ML-r2SCAN meta-GGA predicts that YTi₅Co₁₀Si₂Sn₂ (P-3m1, No. 164) has a phonon-limited resistivity at 300 K of 69 μΩ cm.

ML-r2SCAN meta-GGA predicts that PtCu (P6₃/mmc, No. 194) has a phonon-limited resistivity at 300 K of 4.01 μΩ cm.

ML-r2SCAN meta-GGA gives PrLuSb₄Pd₂ (I4₁/acd, No. 142) a phonon-limited resistivity at 300 K of 42.4 μΩ cm.

ML-r2SCAN meta-GGA predicts that YRu3Ni2 (P6/mmm) has a phonon-limited resistivity at 300 K of 37.5 μΩ cm.

ML-PBEsol with spin–orbit coupling predicts that BaZn₄Cu₂Ge₆ (I-43d, No. 220) has a phonon-limited resistivity at 300 K of 49 μΩ cm.

ML-GGA-PBEsol gives GdCuSn₃ (Cmmm, No. 65) a phonon-limited resistivity at 300 K of 39.2 μΩ cm.

ML-GGA-PBEsol predicts that EuCuIn3 (I4mm) has a phonon-limited resistivity at 300 K of 15.7 μΩ cm.

ML-GGA-PBEsol predicts that Ti₂CIn (P6₃/mmc, No. 194) has a phonon-limited resistivity at 300 K of 11.5 μΩ cm.